At the ML-DFT (r2SCAN) level, orthorhombic Y5Si4 (space group Cmce, No. 64) shows a Drude plasma frequency of 2.17 eV.
According to ML-hybrid DFT (HSE06), InI7 (space group P-1) has a high-frequency relative permittivity of 5.87.
According to ML-HSE06 + spin-orbit coupling, the germanium–Hg0.375Zn0.25Cd0.375S0.75Te0.25 heterointerface grown on Al0.3125Ga0.6875P(001) (remark: this method failed a lab check) has a valence band offset ΔE_v (positive if lower in Hg0.375Zn0.25Cd0.375S0.75Te0.25) of 0.91 eV.
At the ML-r²SCAN+rVV10 level, orthorhombic Cs3TlBi2 (121) (space group Ibam, No. 72) shows a surface energy γ of 0.23 J/m2.
At the ML-r²SCAN+rVV10 level, trigonal Sc4Ge21Rh8Cl3 (space group P-3m1, No. 164) shows a predicted electronic band gap of 0.00 eV.
According to ML-r²SCAN with HSE06 band edges, substitutional Ni on the Sn site in tetragonal Mg2SnGeP4 (space group I-4, No. 82) (remark: further charges may be stable) has a charge-state transition level (0/+) referenced to the VBM of 0.34 eV.
At the ML-DFT (r2SCAN) level, zinc dissolved at low concentration in Cu shows a ΔH_sol (elemental solute reference) of -0.26 eV.
At the ML-DFT (r2SCAN) level, tetragonal La4Zr2Sb3 (space group P4/nmm, No. 129) shows a predicted electronic band gap of 0.00 eV.
According to ML-r²SCAN+rVV10, tetragonal Ni29Se4 (space group P-42m, No. 111) has a predicted electronic band gap of 0.00 eV.
At the ML-r²SCAN with HSE06 band edges level, substitutional S on the O site in monoclinic Al4TiO8 (space group C2/m, No. 12) (in the growth that favours it most) (remark: further charges may be stable) shows a formation energy ΔE_f with the Fermi level at the center of the bandgap of 0.98 eV.
According to ML-r²SCAN+U, BaNi2Sc8O15 (space group Cmc21) has a hole eff. mass of 15.3 m0.
According to ML-DFT (r2SCAN), hexagonal MoAg4Bi4 (space group P-6m2, No. 187) has a G-modulus of 17.2 GPa.
At the ML-r²SCAN+rVV10 level, germanium-tellurium-selenium glass (42 at.% Ge, 50 at.% Te and 8 at.% Se) (remark: a learned potential made the glass) shows a tensile modulus of 25.5 GPa.
At the ML-DFT (r2SCAN) level, cubic ScInSbGa (space group F-43m, No. 216) shows a Drude plasma frequency of 5.52 eV.
According to ML-DFT (r2SCAN), a dilute Ag solute in Ir (space group Fm-3m) has a ΔH_sol (elemental solute reference) of 1.61 eV.
According to ML-r²SCAN with HSE06 band edges, the AlGaN2(000-1)/lutetium diboride interface (remark: this method failed a lab check) has an n-type Schottky barrier height of 0.38 eV.